Ta and Sc on each other's sites in Sc2TaS6 (R-3) (charge: 0) was studied in ML-r2SCAN, where its formation energy of a pair of neighbouring anti-site defects equals 0.50 eV.
Within ML-r2SCAN, a pair of Al_La and La_Al antisite defects in Sr<sub>2</sub>LaAlO<sub>5</sub> (No. 46) (charge: 0) is found to have a formation energy of a pair of neighbouring anti-site defects of 3.87 eV.
A pair of As_Ni and Ni_As antisite defects in As<sub>3</sub>Ni (No. 221) (charge: 0) was studied in ML-r2SCAN, where its formation energy of a pair of neighbouring anti-site defects equals 1.67 eV.
A pair of Zr_Al and Al_Zr antisite defects in Y<sub>2</sub>ZrTa<sub>2</sub>AlAg<sub>6</sub>O<sub>3</sub> (No. 15) (charge: 0) was studied in ML-r²SCAN+U, where its formation energy of a pair of neighbouring anti-site defects equals 1.84 eV.
Within ML-r2SCAN, a pair of Ga_Rh and Rh_Ga antisite defects in SrRh<sub>6</sub>Ga<sub>12</sub> (No. 166) (charge: 0) is found to have a formation energy of a pair of neighbouring anti-site defects of 1.43 eV.
A pair of Te_Ge and Ge_Te antisite defects in Al<sub>7</sub>Ge<sub>13</sub>Si<sub>4</sub>Te<sub>8</sub> (No. 156) (charge: 0) was studied in ML-r²SCAN+rVV10, where its formation energy of a pair of neighbouring anti-site defects equals 0.59 eV.
Within ML-r2SCAN, a pair of Cu_Zn and Zn_Cu antisite defects in Cu<sub>3</sub>Zn<sub>2</sub> (No. 12) (charge: 0) is found to have a formation energy of a pair of neighbouring anti-site defects of 0.04 eV.
A pair of Ge_Sn and Sn_Ge antisite defects in Zn<sub>2</sub>GeSnSb<sub>4</sub> (No. 82) (charge: 0) was studied in ML-r2SCAN, where its formation energy of a pair of neighbouring anti-site defects equals -0.06 eV.
Sb and S on each other's sites in Sb2S3 (R-3m) (charge: 0) was studied in ML-r²SCAN+rVV10, where its formation energy of a pair of neighbouring anti-site defects equals 1.85 eV.
Within ML-r²SCAN+U, a pair of Ni_Y and Y_Ni antisite defects in Ba<sub>2</sub>YNi<sub>3</sub>O<sub>7</sub> (No. 47) (charge: 0) is found to have a formation energy of a pair of neighbouring anti-site defects of 2.69 eV.
Within ML-r2SCAN, a pair of Mn_W and W_Mn antisite defects in Ta<sub>2</sub>MnRh<sub>6</sub>W<sub>3</sub> (No. 176) (charge: 0) is found to have a formation energy of a pair of neighbouring anti-site defects of 0.31 eV.
A pair of Pt_Li and Li_Pt antisite defects in LiPt<sub>2</sub> (No. 71) (charge: 0) was studied in ML-r2SCAN, where its formation energy of a pair of neighbouring anti-site defects equals 1.58 eV.